Estimated by a model fitted to DFT

compound  space group  system  functional  remark  result
bromellite (BeO)  -  N–Ti complex (N<sub>i</sub>–Ti<sub>Be</sub>)  ML-predicted HSE  -  association energy for (Ti<sub>Be</sub>-N<sub>i</sub>)′ from Ti<sub>Be</sub><sup>×</sup> + N<sub>i</sub>′ (energy released on pairing) 1.57 eV
B3 AlAs  -  H–Cl complex (H<sub>i</sub>–Cl<sub>i</sub>)  estimated HSE  -  association energy for (Cl<sub>i</sub>-H<sub>i</sub>)′′ from Cl<sub>i</sub>′ + H<sub>i</sub>′ (energy released on pairing) -0.02 eV
monoclinic ZrO<sub>2</sub>  -  C interstitial migration, q=0  ML-estimated r²SCAN  -  migration barrier 2.09 eV
wurtzite ZnO  -  C–Si complex (C<sub>i</sub>–Si<sub>Zn</sub>)  ML-HSE  -  association energy for (Si<sub>Zn</sub>-C<sub>i</sub>)<sup>•••</sup> from Si<sub>Zn</sub><sup>••</sup> + C<sub>i</sub><sup>•</sup> (energy released on pairing) -0.98 eV
zircon-type HfSiO<sub>4</sub>  -  vacancy–Y complex (V<sub>Hf</sub>–Y<sub>Hf</sub>)  ML-estimated HSE  shallow levels aren't counted  (+1/0) CTL above the VBM 0.76 eV
anatase TiO<sub>2</sub>  I4<sub>1</sub>/amd  Cr–vacancy complex (Cr<sub>i</sub>–V<sub>Ti</sub>)  surrogate HSE  shallow levels aren't counted  (+2/0) CTL above the VBM 1.66 eV
C  Fd-3m  Zn migration by the interstitial mechanism, diamond-cubic, charge +2  surrogate HSE  -  migration barrier 1.21 eV
h-BN  -  P–Li complex (P<sub>N</sub>–Li<sub>B</sub>)  estimated HSE  shallow levels aren't counted  (−1/−2) CTL above the VBM 4.12 eV
zinc-blende GaAs  F-43m  Sn on Ga's site next to interstitial vanadium (V, which isn't a vacancy)  estimated HSE  shallow levels aren't counted  (+1/0) CTL above the VBM 1.2 eV
ZrSiO4  I41/amd  Fe on Si's site next to Zn on Si's site  ML-predicted HSE  shallow levels aren't counted  (−1/−2) CTL above the VBM 1.9 eV
4H-SiC  -  Sc–Cl complex (Sc<sub>Si</sub>–Cl<sub>C</sub>)  ML-predicted HSE  -  association energy for (Cl<sub>C</sub>-Sc<sub>Si</sub>)<sup>•</sup> from Cl<sub>C</sub><sup>••</sup> + Sc<sub>Si</sub>′ (energy released on pairing) 1.81 eV
ZnS  F-43m  Co migration by the interstitial mechanism, zinc-blende, charge +1  surrogate r²SCAN  -  migration barrier 0.63 eV
MgO  Fm-3m  H–Zn complex (H<sub>i</sub>–Zn<sub>Mg</sub>)  ML-predicted HSE  -  association energy for n-type limit, E<sub>F</sub> = E<sub>c</sub> (energy released on pairing) 0.26 eV
wurtzite AlN  P6<sub>3</sub>mc  S–Mo complex (S<sub>N</sub>–Mo<sub>Al</sub>)  ML-HSE  shallow levels aren't counted  (−1/−2) CTL above the VBM 5.43 eV
HfO<sub>2</sub>  Pca2<sub>1</sub>  P–Be complex (P<sub>Hf</sub>–Be<sub>Hf</sub>)  surrogate HSE  shallow levels aren't counted  (−3/−5) CTL above the VBM 5.4 eV
bulk 2H-MoS<sub>2</sub>  -  P interstitial migration, q=+1  surrogate r²SCAN  -  migration barrier 1.1 eV
GeO2  P3121  B migration by the interstitial mechanism, α-quartz, charge 0  surrogate r²SCAN  -  migration barrier 1.9 eV
α-quartz SiO<sub>2</sub>  -  Zr–Re complex (Zr<sub>Si</sub>–Re<sub>Si</sub>)  estimated HSE  -  association energy for (Re<sub>Si</sub>-Zr<sub>Si</sub>)<sup>•••</sup> from Re<sub>Si</sub><sup>•••</sup> + Zr<sub>Si</sub><sup>×</sup> (energy released on pairing) 0.12 eV
HfZrO<sub>4</sub>  Pc  Zn–Ge complex (Zn<sub>Hf</sub>–Ge<sub>Hf</sub>), ordered alloy phase  ML-HSE  shallow levels aren't counted  (0/−1) CTL above the VBM 1.24 eV
2H-WS2  P63/mmc  As on W's site next to C on S's site  ML-HSE  -  association energy for E<sub>F</sub> = E<sub>v</sub> + E<sub>g</sub>/2 (energy released on pairing) 0.04 eV
2H-WSe2  P63/mmc  Zr on W's site next to interstitial C  surrogate HSE  -  association energy for E<sub>F</sub> = E<sub>v</sub> + E<sub>g</sub>/2 (energy released on pairing) 2.16 eV
beta-Si3N4  P63/m  Al on Si's site next to Ca on Si's site  ML-predicted HSE  -  association energy for (Al<sub>Si</sub>-Ca<sub>Si</sub>)<sup>•</sup> from Al<sub>Si</sub><sup>×</sup> + Ca<sub>Si</sub><sup>•</sup> (energy released on pairing) 0.78 eV
cuprite Cu<sub>2</sub>O  -  P interstitial migration, q=+5  ML-r²SCAN  -  migration barrier 1.53 eV
zinc-blende CdTe  -  N–vacancy complex (N<sub>i</sub>–V<sub>Cd</sub>)  surrogate HSE  -  association energy for neutral defects (energy released on pairing) 1.29 eV